Formula  Symmetry  Case  Method  Remark  Result
Ca$_2$BiGaO$_6$  I4/m  (231) surface, from the bulk band edges  ML-DFT (r2SCAN)  -  VBM depth below vacuum 6.35 eV
a-Al$_{0.56}$Ti$_{0.35}$Sr$_{0.09}$O$_x$  -  -  ML-DFT (r2SCAN)  a learned potential made the glass  static relative permittivity 14.0
Pb$_2$AcIClF$_5$  C2  -  ML-r2SCAN+rVV10  -  formation energy per atom -2.94 eV per atom
GaS3  P21/m  -  ML-r2SCAN+D4  -  bulk elastic modulus 23.0 GPa
BaCuSb$_2$  Cmcm  (131) surface  ML-r2SCAN+rVV10  -  γ$_{surf}$ 0.64 J/m²
Ho$_2$ScNbGe$_2$  Pnma  (013) surface  ML-DFT (r2SCAN)  -  workfunction 3.50 eV
Ca$_2$Ta$_4$Si$_2$Sb$_2$O$_{21}$  C2/m  -  ML-DFT (r2SCAN)  -  CBM effective mass 1.06 mₑ
K4Na2In2Sb3N  P-1  Mo on Na's site  an ML model of the study of a defect (r2SCAN+rVV10, against HSE06's band edges)  further charges may be stable  defect formation enthalpy at mid-gap E$_F$ under the growth conditions most favourable to the defect 3.56 eV
Al$_5$V$_2$InCuTe$_{12}$  P2$_1$  (001) surface  ML-r2SCAN+rVV10  -  γ$_{surf}$ 0.31 J/m²
a-SiO$_2$/PmO_x/a-HfO$_2$ (10.9×10¹⁴ Pm atoms/cm² in the interlayer)  -  -  ML-DFT (r2SCAN)  a learned potential made the glass; this method failed a lab check; the HfO2 is largely crystalline  V$_t$ shift -0.546 V
KHgSe  Immm  -  ML-r2SCAN+rVV10  -  estimated band gap E$_g$ 0.68 eV
C$_6$H$_5$Br$_3$O$_2$  P$\bar{1}$  -  ML-hybrid DFT (HSE06)  -  estimated band gap E$_g$ 4.26 eV